SrCa3Pd (Pmn21) / ML-r2SCAN+rVV10 / bulk modulus: 21.7 GPa
C2TaO6 (C2/m) / ML-r2SCAN+U / bulk modulus: 40.0 GPa
Cd₂Sc₃Sr (P6/mmm) / ML-r²SCAN / bulk modulus: 48.1 GPa
ZnPt₅Mn₂ (P4/mmm) / ML-r²SCAN / bulk modulus: 205 GPa
Cd2GeP4 (Pnma) / ML-r²SCAN / bulk modulus: 62 GPa
Ni₂Cu₃HoO₉ (C2/m) / ML-r2SCAN+U / bulk modulus: 179 GPa
CrZnTiB₆N₆F₈ (P312) / ML-r2SCAN+rVV10 / bulk modulus: 77 GPa
La4SnTe3 (P4/mmm) / ML-r²SCAN / bulk modulus: 55 GPa
Zn₃RhSr (I4mm) / ML-r²SCAN / bulk modulus: 67 GPa
In₂Ag₂Te₃Se (C2) / ML-r2SCAN+rVV10 / bulk modulus: 45.8 GPa
Sb₂AlSSeBr₅ (C2) / ML-r²SCAN / bulk modulus: 9.5 GPa
Y₂LaO₄ (R3̄m) / ML-r²SCAN / bulk modulus: 136 GPa
ScYGdSbO₇ (Imma) / ML-r²SCAN / bulk modulus: 177 GPa
InTi₁₀Sc₄Hf₃N₁₂ (P3̄m1) / ML-r²SCAN / bulk modulus: 201 GPa
Hf2Mn2Fe2GaZn (P-4m2) / ML-r²SCAN / bulk modulus: 111 GPa
AlZnMgAgS₄ (I4̄) / ML-r2SCAN+rVV10 / bulk modulus: 72 GPa